Surrogate-model predictions for known or invented materials (not calculations).

La(001) on a Ta-terminated TaN(10−11) (tungsten carbide structure) substrate by ML-r²SCAN+rVV10 (remark: this method failed a lab check) → W<sub>sep</sub> 2.82 J/m2
Ir(001) on a KBr(001) (rock salt structure) substrate by ML-r²SCAN+rVV10 with HSE06 band edges → φ<sub>Bn</sub> 2.58 eV
TiAl(101) on a VN(110) (rock salt structure) substrate by ML-r²SCAN+rVV10 (remark: this method failed a lab check) → W<sub>sep</sub> 3.95 J/m2
V<sub>4</sub>Ca<sub>6</sub>SrO<sub>17</sub> [R-3m, no. 166] by ML-r2SCAN → effective mass of electrons 8.3 mₑ
Pm-3m LaMg(100) on Fm-3m HgF2(111) by ML-r²SCAN+rVV10 with HSE06 band edges (remark: this method failed a lab check) → φ<sub>Bn</sub> -0.28 eV
junction between In<sub>0.1875</sub>Al<sub>0.125</sub>Ga<sub>0.6875</sub>As<sub>0.125</sub>P<sub>0.875</sub> and Al<sub>0.125</sub>Ga<sub>0.875</sub>As<sub>0.5625</sub>Sb<sub>0.4375</sub> on a (110) GaSb substrate by ML-HSE06+SOC (remark: this method failed a lab check) → E<sub>v</sub>(first layer) - E<sub>v</sub>(second layer) -0.37 eV
LiCr4Rh(CO)20(C2HPF2)3(CP)F2 [P1] by ML-r²SCAN+rVV10 → G 5.1 GPa
TaHfLaO<sub>6</sub> [Pna2<sub>1</sub>, no. 33] by ML-HSE06 (remark: without LO-TO splitting) → highest optical phonon frequency at Γ 859 cm⁻¹
InZn<sub>7</sub>Sb<sub>2</sub> [I4/mmm, no. 139] by ML-r2SCAN → estimated band gap 0.00 eV
SnGaYLa [Amm2, no. 38] by ML-r2SCAN → G 40.4 GPa
NaMn2AsO6 [R3] by ML-r²SCAN+U → heat of formation -1.82 eV per atom
cubic InP(110) with a hexagonal Zr<sub>3</sub>Al<sub>3</sub>C<sub>5</sub>(0001) overlayer by ML-r²SCAN+rVV10 (remark: this method failed a lab check) → W<sub>sep</sub> 1.78 J/m2
La2GeO4(PbO3) [P1] by ML-r2SCAN (remark: without LO-TO splitting) → highest optical phonon frequency at Γ 754 cm⁻¹
junction between β-(Al<sub>0.75</sub>Ga<sub>0.25</sub>)<sub>2</sub>O<sub>3</sub> and β-(In<sub>0.125</sub>Ga<sub>0.875</sub>)<sub>2</sub>O<sub>3</sub> on a (001) β-AlIn<sub>0.5</sub>Ga<sub>0.5</sub>O<sub>3</sub> substrate by an ML model of a dielectric-dependent hybrid+SOC (remark: this method failed a lab check) → E<sub>c</sub>(second layer) - E<sub>c</sub>(first layer) -1.37 eV
VLi [R-3m, no. 166] by ML-r2SCAN → G 22.1 GPa
Bi(0001) on a N-terminated Ta<sub>2</sub>N(11−21) (ε-Fe2N structure) substrate by ML-r²SCAN+rVV10 (remark: this method failed a lab check) → W<sub>sep</sub> 0.67 J/m2